Task: estimate the ML-r²SCAN result for CdAg2SiTeS3 in Cm, monoclinic.
Answer: static dielectric constant 10.2